Provenance: each value below was estimated by a machine-learned model emulating the named method, and none was calculated or measured. Some random noise has been added.

Question: For an interstitial Na atom trapped by the vacancy-centred Ga4V cluster in germanium, what is the trap binding energy (last interstitial only, all species neutral, positive if trapped) in surrogate HSE06? Answer: 1.3 eV.
When a single Nb interstitial trapped by the dopant-decorated vacancy As4V in germanium (remark: all defects neutral) is treated with surrogate HSE06, the interstitial-to-cluster binding energy is 1.7 eV.
Our surrogate HSE06 estimate of the binding energy (neutral pair relative to its separate neutral parts, positive if bound) for a complex of substitutional Mg and Ca on a host lattice site at nearest-neighbour separation in Ge is about 2.2 eV.
Surrogate HSE06 | a pair of adjacent defects in SiGe comprising one C atom in an interstitial position and O occupying one Si site | neutral complex binding energy | 2.80 eV
